# Approximate values from a learned model for real and hypothetical materials (not first-principles results)

formula; space group; theory; result
tetragonal RbAgZnTe2; I-4m2, #119; ML-r²SCAN+rVV10; density 5.68 g/cm³
rhombohedral HfTa4Ir3Rh4O24; R3m, #160; ML-r2SCAN; formation energy with spin-orbit coupling -1.98 eV/atom
α-Li3N(10-10) with a cubic Ca(111) overlayer; -; ML-r²SCAN+rVV10; shortest distance across 2.58 Å
La2Co2Zn2C; C2/m; ML-r2SCAN; rms Fermi velocity 2.60 ×10⁵ m/s
Ba2MgAu4Al3; P-4m2; ML-r2SCAN; density 8.33 g/cm³
Cs2CeUO6; Fm-3m; ML-r²SCAN shifted to the HSE06 gap + SOC; predicted onset above band gap 0.286 eV
triclinic ordered In0.4Ga0.6Bi3S6; P-1, #2; ML-r²SCAN+rVV10 shifted to the HSE06 gap; predicted onset above band gap 0.286 eV
tetragonal CaSbMg2; P4/mmm, #123; ML-r2SCAN; least unscreened plasma energy over polarisations 4.03 eV
tetragonal LaNi8Ru; I-4m2, #119; ML-r2SCAN; resistivity times mean free path along worst axis 20.2 ×10⁻¹⁶ Ω m²
rhombohedral Cu2Ca; R-3m, #166; ML-r2SCAN; reflectance (550 nm) 60.8 %
tetragonal Mn5Si3O12; I41/acd, #142; ML-HSE06; predicted least direct gap 2.35 eV
monoclinic TiPN3; C2/c, #15; ML-r2SCAN; zero point energy 100 meV/atom